A fitted model's guesses for real and hypothetical materials (not simulated directly):

Calculations on C18H24FeZr14O6 [No. 148] with ML-r²SCAN+rVV10 shifted to the HSE06 gap yield a refractive index along the c axis at 589 nm of 2.58.
Calculations on W2IrN [R3m] with ML-r2SCAN yield a lateral contraction ratio ν of 0.276.
Calculations on Cr2Mg3F12 [No. 14] (at 300 K) with ML-r2SCAN yield a wavenumber below which vibrational modes carry 90% of the heat current of 223 cm⁻¹.
With ML-r2SCAN, we obtain for CoSrO2 [No. 29] a min(E_non-FM) − E_FM of -88 meV per magnetic atom.
With ML-r2SCAN, we obtain for Ag2FeZn3 [No. 164] an elastic stiffness constant C11 of 178 GPa.
Calculations on SnLa4GeSb2 [No. 139] with ML-r2SCAN (remark: probably metallic, and in good metals electrons carry most of the heat) yield a minimal lattice thermal conductivity (k_min) of 0.449 W/(m·K).
Calculations on AlInAu2S4 [No. 121] with ML-r²SCAN+SOC yield a k-linear spin-splitting coefficient of the valence band of 0.1934 eV Å.
With ML-r2SCAN, we obtain for YCuSb [R3m] a lowest plasmon frequency of 14.6 eV.
With ML-r2SCAN, we obtain for ZnAuPd2Mg2Sc2 [No. 115] an elastic stiffness constant C13 of 87 GPa.
Calculations on ThNiBa2O6 [No. 225] with ML-r2SCAN yield an estimated lowest direct energy gap with spin–orbit effects of 1.23 eV.
With ML-r²SCAN+U, we obtain for MnSrF4 [No. 141] a valence-band hole effective mass within the ab plane of 10.9 m_e.
Calculations on ZrTiB3 [No. 221] with ML-r2SCAN yield a product of electrical resistivity ρ and carrier mean free path λ of 13.3 ×10⁻¹⁶ Ω m².